Values estimated by a neural network for possibly hypothetical materials (not simulated directly).

trigonal Ca9F21La2Rh3 in #156 | ML-r²SCAN+U | universal anisotropy index: 0.232
tetragonal In3Rh4Sn in #139 | ML-r2SCAN | universal anisotropy index: 0.55